Output of a DFT surrogate for possibly hypothetical materials:

Formula	Method	Mass density ρ$_m$ [g/cm^3]
amorphous Si$_{26.4}$Mg$_5$Y$_{4.3}$O$_{64.3}$	an ML model of a learned potential	2.64
amorphous Sn$_{12.5}$Si$_{12.2}$Ta$_{7.4}$O$_{67.9}$	an ML model of a learned potential	4.26
amorphous Si$_{29.9}$Y$_{4.1}$O$_{66}$	an ML model of a learned potential	2.49
amorphous GeTeSe (atomic ratio Ge:Te:Se = 46:37:17)	an ML model of a learned potential	5.16
amorphous Si44La41Yb15 oxide	an ML model of a learned potential	4.61
amorphous GeAsTeO (atomic ratio Ge:As:Te:O = 8:15:57:20)	an ML model of a learned potential	5.07
amorphous GaSiSeS (atomic ratio Ga:Si:Se:S = 16:24:22:38)	an ML model of a learned potential	2.81
amorphous SiS	an ML model of a learned potential	2.08